Predictions of a model fitted to DFT for known or invented materials (not first-principles results):

ML-r2SCAN with hybrid band edges run on a-Ca0.9Si0.1O1.1/Ge7Sn interface (remark: a learned potential made the glass; this method failed a lab check) finished: electron barrier = 2.78 eV
ML-r2SCAN with hybrid band edges run on amorphous Tb0.6Ga0.4O1.5 on 4H-SiC (remark: a learned potential made the glass; this method failed a lab check; 4f levels left out) finished: electron barrier = -0.22 eV
ML-r2SCAN with hybrid band edges run on a-Zr0.9Ga0.1O1.95/gallium nitride interface (remark: a learned potential made the glass; this method failed a lab check) finished: electron barrier = 1.36 eV
ML-r2SCAN with hybrid band edges run on a-Ti0.8Zn0.2O1.8/gallium nitride interface (remark: a learned potential made the glass; this method failed a lab check) finished: electron barrier = 0.77 eV
ML-r2SCAN with hybrid band edges run on a-La0.9P0.1O1.6/4H-SiC interface (remark: a learned potential made the glass; this method failed a lab check) finished: electron barrier = 0.64 eV
ML-r2SCAN with hybrid band edges run on a-Al0.6Zr0.4O1.7/molybdenum ditelluride monolayer interface (remark: a learned potential made the glass; this method failed a lab check) finished: electron barrier = 1.55 eV
ML-r2SCAN with hybrid band edges run on a-Ti0.7Ge0.3O1.71N0.19/InGaP2 interface (remark: a learned potential made the glass; this method failed a lab check) finished: electron barrier = 0.89 eV
ML-r2SCAN with hybrid band edges run on a-TbO1.29N0.14/silicon interface (remark: a learned potential made the glass; this method failed a lab check; 4f levels left out) finished: electron barrier = 1.38 eV
ML-r2SCAN with hybrid band edges run on a-ZnO/4H-SiC interface (remark: a learned potential made the glass; this method failed a lab check) finished: electron barrier = -1.85 eV
ML-r2SCAN with hybrid band edges run on a-Si0.8B0.2O1.9/tungsten disulfide monolayer interface (remark: a learned potential made the glass; this method failed a lab check) finished: electron barrier = 3.04 eV
ML-r2SCAN with hybrid band edges run on a-Si0.6Sc0.4O1.31N0.33/gallium nitride interface (remark: a learned potential made the glass; this method failed a lab check) finished: electron barrier = 2.72 eV
ML-r2SCAN with hybrid band edges run on a-Ti0.6P0.4O2.2/indium phosphide interface (remark: a learned potential made the glass; this method failed a lab check) finished: electron barrier = 1.79 eV
ML-r2SCAN with hybrid band edges run on a-Er2Si2O7/tungsten disulfide monolayer interface (remark: a learned potential made the glass; this method failed a lab check; 4f levels left out) finished: electron barrier = 2.50 eV
ML-r2SCAN with hybrid band edges run on a-TbDyO3/4H-SiC interface (remark: a learned potential made the glass; this method failed a lab check; 4f levels left out) finished: electron barrier = -0.25 eV
ML-r2SCAN with hybrid band edges run on a-P0.6Sc0.4O2.1/4H-SiC interface (remark: a learned potential made the glass; this method failed a lab check) finished: electron barrier = 3.09 eV
ML-r2SCAN with hybrid band edges run on amorphous Si0.8Ta0.2S1.8N0.2 on GaN (remark: a learned potential made the glass; this method failed a lab check) finished: electron barrier = 1.74 eV
ML-r2SCAN with hybrid band edges run on a-Ge0.6Sn0.4O2/gallium nitride interface (remark: a learned potential made the glass; this method failed a lab check) finished: electron barrier = -0.37 eV
ML-r2SCAN with hybrid band edges run on a-Ho2Ti2O7/gallium nitride interface (remark: a learned potential made the glass; this method failed a lab check; 4f levels left out) finished: electron barrier = 1.05 eV
ML-r2SCAN with hybrid band edges run on a-Si0.7In0.3O1.85/molybdenum disulfide monolayer interface (remark: a learned potential made the glass; this method failed a lab check) finished: electron barrier = 0.97 eV
ML-r2SCAN with hybrid band edges run on amorphous Zr0.6Lu0.4O1.8 on 4H-SiC (remark: a learned potential made the glass; this method failed a lab check) finished: electron barrier = 0.37 eV
ML-r2SCAN with hybrid band edges run on a-B0.6Ta0.4O1.9/gallium nitride interface (remark: a learned potential made the glass; this method failed a lab check) finished: electron barrier = 1.90 eV
ML-r2SCAN with hybrid band edges run on a-Ba0.6La0.4O1.2/gallium nitride interface (remark: a learned potential made the glass; this method failed a lab check) finished: electron barrier = 1.09 eV
ML-r2SCAN with hybrid band edges run on a-Si0.8N0.2O1.9/gallium nitride interface (remark: a learned potential made the glass; this method failed a lab check) finished: electron barrier = 3.73 eV
ML-r2SCAN with hybrid band edges run on amorphous Zr0.9Nb0.1O1.95 on GaN (remark: a learned potential made the glass; this method failed a lab check) finished: electron barrier = 1.11 eV
ML-r2SCAN with hybrid band edges run on a-Y0.6Er0.4O1.5/molybdenum ditelluride monolayer interface (remark: a learned potential made the glass; this method failed a lab check; 4f levels left out) finished: electron barrier = 2.79 eV
ML-r2SCAN with hybrid band edges run on a-Ti0.8Dy0.2O1.9/4H-SiC interface (remark: a learned potential made the glass; this method failed a lab check; 4f levels left out) finished: electron barrier = -0.40 eV
ML-r2SCAN with hybrid band edges run on a-Al0.5P0.5O1.22N0.52/4H-SiC interface (remark: a learned potential made the glass; this method failed a lab check) finished: electron barrier = 2.28 eV
ML-r2SCAN with hybrid band edges run on amorphous Dy0.6Hf0.4O1.7 on GaAs (remark: a learned potential made the glass; this method failed a lab check; 4f levels left out) finished: electron barrier = 1.98 eV
ML-r2SCAN with hybrid band edges run on amorphous B0.5P0.5O1.45N0.36 on Si (remark: a learned potential made the glass; this method failed a lab check) finished: electron barrier = 3.71 eV
ML-r2SCAN with hybrid band edges run on a-Mg0.7Zr0.3O1.3/4H-SiC interface (remark: a learned potential made the glass; this method failed a lab check) finished: electron barrier = 0.36 eV
ML-r2SCAN with hybrid band edges run on amorphous Dy0.7Tb0.3O1.5 on 4H-SiC (remark: a learned potential made the glass; this method failed a lab check; 4f levels left out) finished: electron barrier = -0.26 eV
ML-r2SCAN with hybrid band edges run on a-Hf0.9Sm0.1O1.95/InAlAs2 interface (remark: a learned potential made the glass; this method failed a lab check; 4f levels left out) finished: electron barrier = 1.85 eV